Approximate values: calculated results with some random noise added.

For the binding energy (positive if they attract) (between neutral defects) for Cl on O's site next to Sn on Zn's site in wurtzite ZnO (P63mc), the approximate hybrid DFT (HSE06) value is -0.20 eV.
System: Ga on Hf's site next to Y on Zr's site in HfZrO4 (Pc, an ordered alloy) (remark: Ga_Hf–Y_Zr(-4) can rearrange into a lower defect; some electrons of Ga_Hf–Y_Zr(-4) may be the host's own; the host may rearrange around Ga_Hf–Y_Zr(-4)); functional: approximate hybrid DFT (HSE06); metastable transition level above valence band (-3/-4): 5.1 eV.
If you need the segregation energy (from the interior of Si) for Li as an interstitial at the interface of Si0.75Ge0.25 on Si(110) (0.6×10¹⁴ per cm²) (remark: the alloy is an ordered stand-in), approximate DFT (r2SCAN) gives about -0.15 eV.
For the segregation energy (from the interior of In0.5Al0.5As) of an interfacial Si impurity occupying the Al, Ga or In site in the In$_{0.5}$Al$_{0.5}$As-on-In$_{0.5}$Ga$_{0.5}$As(001) heterostructure (1.44×10¹⁴/cm²), approximate hybrid DFT (HSE06) yields about -0.19 eV.
Approximate r²SCAN+rVV10 with HSE06 band edges electron barrier for Ir(111) on GeO2(110) (rutile structure): 1.6 eV.
Using approximate r²SCAN+rVV10, we find that the work of separation for a film of P2$_1$/m TiS$_3$(001) on Fm$\bar{3}$m HfO$_2$(110) is 0.5 J/m².
Evaluating the transition level above valence band (-2/-3) for a Ti$_{\mathrm{Hf}}$-Sc$_{\mathrm{Hf}}$ pair in monoclinic HZO (Pc, No. 7, ordered alloy phase) with approximate DFT (r2SCAN) gives 3.7 eV.
